{"formula": "K3Dy3Mg2Ru2F24", "sg": "Pbcm", "xc": "ML-r2SCAN", "mean lattice thermal conductivity with one isotope of each element at 300 K by the Boltzmann equation in r2SCAN [W/(m K)]": 1.0}
{"formula": "Mg2AsAt", "sg": "I-42d", "xc": "ML-r2SCAN+rVV10", "shear modulus [GPa]": 12}
{"formula": "C1 Ti1 Y1 (110)", "sg": "C2/m", "xc": "ML-r2SCAN", "surface energy [J/m2]": 1.5}
{"formula": "LiCu2Hg2Mn7", "sg": "P4/mmm", "case": "(103) surface", "xc": "ML-r2SCAN", "work function [eV]": 4.0}
{"formula": "β-Al0.25In0.5Ga1.25O3/β-Al1.5In0.25Ga0.25O3 heterojunction on a (010) β-In0.25Ga1.75O3 substrate", "xc": "an ML model of a dielectric-dependent hybrid + SOC", "remark": "this method failed a lab check", "hole barrier from the first layer into the second [eV]": 0.3}
{"formula": "I-42m Cu2CdSiTe4(110) deposited on Pm-3m Mg3NF3(100)", "xc": "ML-r2SCAN+rVV10", "remark": "this method failed a lab check", "work of separation [J/m²]": 0.5}
{"formula": "amorphous praseodymium nitride/indium arsenide interface", "xc": "ML-r2SCAN with hybrid band edges", "remark": "a learned potential made the glass; this method failed a lab check; 4f levels left out", "electron barrier [eV]": 1.4}
{"formula": "palladium disulfide monolayer/platinum(110)", "xc": "ML-r2SCAN+rVV10 with HSE06 band edges", "remark": "this method failed a lab check", "electron barrier [eV]": 0.8}
{"formula": "Ba2 Mo1 O6 Zn1", "sg": "Fm-3m", "case": "Fe at the Zn position (FeZn), in the growth that favours it most", "xc": "ML-r2SCAN with HSE06 band edges", "remark": "further charges may be stable", "formation energy with Fermi level in mid gap [eV]": -1.2}
{"formula": "Ge3 Si1", "sg": "R-3m", "xc": "ML-HSE06", "electronic permittivity": 13}
{"formula": "gallium selenide monolayer/yttrium(10-10)", "xc": "ML-r2SCAN+rVV10", "unrelaxed work of separation [J/m²]": 5.5}
{"formula": "bilayer NbOCl2", "xc": "ML-r2SCAN+rVV10", "remark": "this method failed a lab check", "work of separation [J/m²]": 0.22}
{"formula": "copper(I) ferrite (102)", "sg": "P-1", "xc": "ML-r2SCAN+U+rVV10", "ionization potential [eV]": 5.2}
{"formula": "P4/mmm potassium tetrachloropalladate(II) (001)/Fm-3m praseodymium nitride (100) junction", "xc": "ML-r2SCAN+rVV10 with HSE06 band edges", "remark": "4f levels left out", "valence offset (film less substrate) [eV]": -2.4}
{"formula": "In1 Te1 Zn1 (011)", "sg": "Imm2", "xc": "ML-r2SCAN+rVV10", "work function [eV]": 4.3}
{"formula": "Sn", "sg": "R-3m", "case": "dilute Ta solute", "xc": "ML-r2SCAN+rVV10", "heat of solution from its element [eV]": 2.8}